Surrogate-model predictions

At the estimated r2SCAN+rVV10 level, an Ir4Si5(001) (P21/m)/Ti2AlC(0001) (P63/mmc) stack shows a separation work of 4.6 J m-2.
At the estimated r2SCAN+rVV10 level, a LaCuO3(01-12) (R-3c)/KBrO3(11-20) (R3m) stack (remark: this method failed a lab check: work of separation) shows a separation work of 1 J m-2.
At the estimated r2SCAN+rVV10 level, an Y4C5(100) (Pbam)/Pt2Si(101) (I4/mmm) stack shows a separation work of 2.1 J m-2.
At the estimated r2SCAN+rVV10 level, a Cu(100) (Fm-3m)/Cu3NbS4(110) (P-43m) stack (remark: this method failed a lab check: work of separation) shows a separation work of 1.3 J m-2.